Rough figures, taken from calculations and perturbed at random

Calculations on Pt on Si's site next to interstitial O in diamond cubic Si (Fd-3m) with approximate HSE yield an E_bind (positive if bound) for neutral defects of 0.39 eV.
With approximate HSE, we obtain for a complex of S substituting for O and S substituting for O (S_O–S_O) in beta-gallia (C2/m) (remark: S_O–S_O(+4) may not be converged; the host may rearrange around S_O–S_O(+4)) an ε(4+/2+) − Ev of 0.55 eV.
With approximate HSE, we obtain for Ti on Hf's site next to Zr on Hf's site in monoclinic HfO2 (P21/c) an E_bind (positive if bound) for Ti_Hf[2-] + Zr_Hf[0] → (Ti_Hf-Zr_Hf)[2-] of -0.09 eV.
With approximate HSE, we obtain for Si on B's site next to interstitial H in h-BN (P63/mmc) an E_bind (positive if bound) for neutral defects of 3.89 eV.
Calculations on a vacancy of O next to a vacancy of O in wurtzite BeO (P63mc) with approximate HSE yield an E_bind (positive if bound) for V_O[+] + V_O[+] → (V_O-V_O)[2+] of -0.14 eV.
Calculations on a complex of Zr substituting for Al and B substituting for Al (Zr_Al–B_Al) in aluminum nitride (AlN) with approximate HSE yield an E_bind (positive if bound) for B_Al[0] + Zr_Al[0] → (B_Al-Zr_Al)[0] of -0.06 eV.
Calculations on a complex of a N-site vacancy and Al substituting for Ga (V_N–Al_Ga) in gallium(III) nitride (GaN) with approximate HSE yield an Ec − ε(+/0) of 0.17 eV.
Calculations on a complex of the H interstitial and N substituting for C (H_i–N_C) in 4H-silicon carbide with approximate HSE yield an E_bind (positive if bound) for N_C[+] + H_i[-] → (N_C-H_i)[0] of 0.66 eV.
Calculations on interstitial Li diffusion in indium(III) phosphide (InP) (q = +1) with approximate r²SCAN yield an energy barrier for three-dimensional migration of 0.22 eV.
Calculations on a complex of Zn substituting for Al and Mg substituting for Al (Zn_Al–Mg_Al) in corundum (aluminium oxide) with approximate HSE yield an ε(-/2-) − Ev of 1.45 eV.
Calculations on a complex of a La-site vacancy and N substituting for O (V_La–N_O) in A-type lanthanum(III) oxide with approximate HSE yield an E_bind (positive if bound) for N_O[0] + V_La[3-] → (N_O-V_La)[3-] of 0.27 eV.
With approximate r²SCAN, we obtain for Ti migration by the interstitial mechanism in BAs (F-43m) (zinc-blende, charge +1, unpaired electrons: 3) (remark: If the spin changes on the way, to 1 unpaired electrons, the barrier in r2SCAN could be as low as 2.75 eV; If the spin changes on the way, to 1 unpaired electrons, the barrier in HSE06 could be as low as 2.76 eV) an energy barrier for three-dimensional migration of 3.45 eV.
Calculations on a complex of a N-site vacancy and Mg substituting for Si (V_N–Mg_Si) in beta-silicon nitride with approximate HSE yield an E_bind (positive if bound) for Fermi energy at mid-gap of 2.91 eV.
Calculations on a complex of the H interstitial and an O-site vacancy (H_i–V_O) in HZO (HfZrO4) (Pc) (ordered alloy) with approximate HSE yield an E_bind (positive if bound) for V_O[-] + H_i[-] → (V_O-H_i)[2-] of 0.86 eV.
With approximate HSE, we obtain for a complex of F substituting for S and C substituting for S (F_S–C_S) in 2H-molybdenum(IV) sulfide (P63/mmc) an E_bind (positive if bound) for neutral defects of 0.69 eV.
Calculations on interstitial Cl diffusion in zirconium oxide (ZrO2) (P21/c) (monoclinic, q = +1) with approximate HSE (remark: The r2SCAN search in 96 sites also met a path whose top is at only about 1.2 eV) yield a migration energy in the (1 0 0) plane of 1.84 eV.
With approximate r²SCAN, we obtain for Cr migration by the interstitial mechanism in Y3Al5O12 (Ia-3d) (garnet, charge +3, unpaired electrons: 3) an energy barrier for three-dimensional migration of 1.49 eV.
With approximate HSE, we obtain for the Sn–vacancy pair moving on the Y sublattice in yttrium oxyfluoride (YOF) (R-3m) (rhombohedral, q = -2) a migration energy in the (0 0 1) plane of 2.98 eV.
With approximate HSE, we obtain for a complex of a Sc-site vacancy and Al substituting for Sc (V_Sc–Al_Sc) in cubic scandium(III) oxide (remark: the host may rearrange around Al_Sc–v_Sc(+1)) an ε(+/0) − Ev of 1.49 eV.
Calculations on interstitial Al diffusion in silicon dioxide (SiO2) (P3221) (α-quartz, q = +3) with approximate r²SCAN yield a migration barrier Em in the [0 0 1] direction of 0.06 eV.
Calculations on a zinc–selenium divacancy (V_Zn–V_Se) in zinc(II) selenide (ZnSe) with approximate HSE yield an E_bind (positive if bound) for V_Se[2+] + V_Zn[2-] → (V_Se-V_Zn)[0] of 1.85 eV.
Calculations on a complex of a Hf-site vacancy and F substituting for O (V_Hf–F_O) in hafnium orthosilicate (HfSiO4) (I41/amd) with approximate HSE (remark: F_O–v_Hf(-5) has rearranged away from the named sites; the host may rearrange around F_O–v_Hf(-5); F_O–v_Hf(-5) may not be converged) yield an ε(3-/5-) − Ev of 6.73 eV.
Calculations on N on O's site next to P on Si's site in ZrSiO4 (I41/amd) with approximate HSE (remark: N_O–P_Si(+6) may not be converged; N_O–P_Si(+5) may not be converged; the host may rearrange around N_O–P_Si(+5)) yield an ε(6+/5+) − Ev of 0.03 eV.
Calculations on Te migration by the vacancy mechanism in Ge (Fd-3m) (diamond-cubic, on Ge's site, paired with a vacancy of Ge, charge -2) with approximate r²SCAN yield an energy barrier for three-dimensional migration of 1.11 eV.
With approximate HSE, we obtain for Si on Al's site next to a vacancy of Al in rhombohedral LaAlO3 (R-3c) (remark: the host may rearrange around Si_Al–v_Al(+2); the host may rearrange around Si_Al–v_Al(+1)) an ε(2+/+) − Ev of -0.17 eV.
With approximate r²SCAN, we obtain for interstitial As diffusion in germanium oxide (GeO2) (P3121) (α-quartz, q = -1) a migration energy barrier E_mig (for transport at least along [0 0 1]) of 2.04 eV.
Calculations on the Al–vacancy pair moving on the Zn sublattice in zinc(II) oxide (ZnO) (q = -1) with approximate r²SCAN yield a migration energy in the (0 0 1) plane of 1.36 eV.
With approximate HSE, we obtain for a complex of Na substituting for Mg and Al substituting for Mg (Na_Mg–Al_Mg) in magnesia (MgO) an E_bind (positive if bound) for Fermi energy at mid-gap of 0.33 eV.
With approximate HSE, we obtain for interstitial Cu diffusion in yttrium trifluoride (YF3) (Pnma) (orthorhombic, q = +1) a migration barrier Em in the [0 1 0] direction of 1.04 eV.
With approximate HSE, we obtain for a complex of N substituting for O and Cl substituting for O (N_O–Cl_O) in cuprite dicopper oxide (remark: Cl_O–N_O can rearrange into a lower defect) an E_bind (positive if bound) for neutral defects of 2.17 eV.
Calculations on a complex of an O-site vacancy and N substituting for O (V_O–N_O) in cubic yttrium(III) oxide with approximate HSE yield an E_bind (positive if bound) for neutral defects of 1.93 eV.
Calculations on interstitial C diffusion in nickel monosilicide (NiSi) (Pnma) (orthorhombic) with approximate r²SCAN yield a migration barrier Em in the [1 0 0] direction of 1.17 eV.